Surrogate-model predictions

orthorhombic ZrPtGe(100) on top of orthorhombic zirconium monosilicide (010) was studied in ML-r2SCAN+rVV10, where its W_sep equals 3.06 J/m2.

the interface between cobalt(0001) and palladium monosilicide (111) (MnP type) was studied in ML-r2SCAN+rVV10 (remark: this method has passed no lab check, and failed one on pairs that react), where its W_sep equals 3.41 J/m2.